ML estimates for known or invented materials:

We ran ML-r²SCAN on the (021) surface of CaYAgTeSe2 (Cmcm) and found that its ionisation energy is 5.18 eV.
We ran ML-r²SCAN+U on a (01-15)-oriented BaBi2O4 surface (R-3m, rhombohedral) and found that its ionisation energy is 4.86 eV.
We ran ML-r²SCAN on a (010)-oriented KAlSeS surface (Cc, monoclinic) and found that its ionisation energy is 4.97 eV.
We ran ML-r²SCAN+U+rVV10 on a (110)-oriented Gd4PtO8 surface (C2/m, monoclinic) and found that its ionisation energy is 3.97 eV.
We ran ML-r²SCAN+rVV10 on a (100)-oriented Pb3Te4 surface (P212121, orthorhombic) and found that its ionisation energy is 4.78 eV.
When a (10-1)-oriented Ba2MgTeS6 surface (P-1, triclinic) is calculated with ML-r²SCAN, the ionisation energy is 4.73 eV.
We ran ML-r²SCAN+rVV10 on the (100) surface of CsAlP2Se4S3 (C2) and found that its ionisation energy is 5.53 eV.
We ran ML-r²SCAN on a (02-1)-oriented LuGa7Al8As8P8 surface (P1, triclinic) and found that its ionisation energy is 5.50 eV.
We ran ML-r²SCAN on a (001)-oriented FeSeCl surface (Cmcm, orthorhombic) and found that its ionisation energy is 6.20 eV.
We ran ML-r²SCAN on a (131)-oriented GaGe3N5 surface (C2/m, monoclinic) and found that its ionisation energy is 5.61 eV.
When a (001)-oriented Ba2Y2O5 surface (Pbam, orthorhombic) is calculated with ML-r²SCAN, the ionisation energy is 4.32 eV.
When the (31-2) surface of CdSnS2 (Cm) is calculated with ML-r²SCAN, the ionisation energy is 5.29 eV.
When a (0001)-oriented Sr2In2TeP4 surface (P-3m1, trigonal) is calculated with ML-r²SCAN+rVV10, the ionisation energy is 4.74 eV.
When a (0001)-oriented CsNbSeO6 surface (P312, trigonal) is calculated with ML-r²SCAN, the ionisation energy is 5.08 eV.
We ran ML-r²SCAN+rVV10 on a (0001)-oriented Rb2KP surface (P63/mmc, hexagonal) and found that its ionisation energy is 1.63 eV.
When a (100)-oriented Rb2HgO2 surface (Pbcn, orthorhombic) is calculated with ML-r²SCAN+rVV10, the ionisation energy is 3.34 eV.
We ran ML-r²SCAN on a (001)-oriented CsIn3Cr2V2Cl12 surface (C2, monoclinic) and found that its ionisation energy is 4.51 eV.
We ran ML-r²SCAN on a (20-1)-oriented Rb2GeOSeS surface (C2/m, monoclinic) and found that its ionisation energy is 4.61 eV.
We ran ML-r²SCAN on a (10-1)-oriented La2Tl2As3Bi surface (C2, monoclinic) and found that its ionisation energy is 4.04 eV.
When the (100) surface of CaZn2As2 (I4/mmm) is calculated with ML-r²SCAN+rVV10, the ionisation energy is 4.13 eV.
We ran ML-r²SCAN on a (210)-oriented La2TiO5 surface (Pnma, orthorhombic) and found that its ionisation energy is 5.99 eV.
We ran ML-r²SCAN on a (110)-oriented Ra9Al9H8C12N21 surface (Cc, monoclinic) and found that its ionisation energy is 3.90 eV.
We ran ML-r²SCAN on a (100)-oriented YCr2Ga2SbO9 surface (P1, triclinic) and found that its ionisation energy is 4.84 eV.
When a (140)-oriented BeO surface (Pbcm, orthorhombic) is calculated with ML-r²SCAN+rVV10, the ionisation energy is 7.41 eV.
When a (100)-oriented La24Sb2O41 surface (Pmma, orthorhombic) is calculated with ML-r²SCAN, the ionisation energy is 4.89 eV.
We ran ML-r²SCAN on a (010)-oriented GdSBr surface (Pbca, orthorhombic) and found that its ionisation energy is 6.92 eV.
When the (130) surface of SnCa2 (Cmc21) is calculated with ML-r²SCAN+rVV10, the ionisation energy is 3.04 eV.
We ran ML-r²SCAN on the (110) surface of Ba2AgYO4 (P4/mmm) and found that its ionisation energy is 4.78 eV.
We ran ML-r²SCAN+rVV10 on a (021)-oriented Tb2Se3 surface (Pnma, orthorhombic) (remark: 4f levels left out) and found that its ionisation energy is 5.73 eV.
When a (0001)-oriented CH surface (P-3m1, trigonal) is calculated with ML-r²SCAN+rVV10, the ionisation energy is 4.78 eV.
When a (102)-oriented BaCdZn2S4 surface (I-42m, tetragonal) is calculated with ML-r²SCAN, the ionisation energy is 5.41 eV.
We ran ML-r²SCAN+rVV10 on a (0001)-oriented CaIn2Se4 surface (R-3m, rhombohedral) and found that its ionisation energy is 5.46 eV.